| Compound | Space group | System | Functional | Thermal diffusivity due to phonons [mm²/s] |
|---|---|---|---|---|
| CsScIn10S17 | C2/m | calculated at 300 K | ML-r2SCAN+rVV10 | 0.54 |